Estimates, from a fitted model

# ML-estimated band gap E_g [eV]; ML-estimated Debye temperature Θ_D [K]; ML-estimated static dielectric constant
CsSn2Cu3S6 1.6 256 11.4
Tl2SeBr6 2.0 124 14.0
Sn2SbAsSe5 0.9 194 100
Sn0.75Al0.25O2 4.2 594 12.2
Tl3SbSe3 1.3 107 34.2
Sr4ZnSe5 2.9 241 10.7
Mn0.1Cd2.9AsCl3 2.5 183 10.7
Na0.06TaCu2.94S4 2.8 251 6.2
ZrTl2PbO4 2.5 192 37.4
Na3H7Mo 3.3 372 6.7
CdPbAsS 0.67 168 28.4
Zn2MoSO7 4.4 317 7.8
In0.08TePb0.92 0.35 166 338
Sr0.89Mg0.11O 5.5 437 14.0
Na3TaBe2O6 4.6 499 11.6
CdTe0.56S0.44 1.6 175 10.2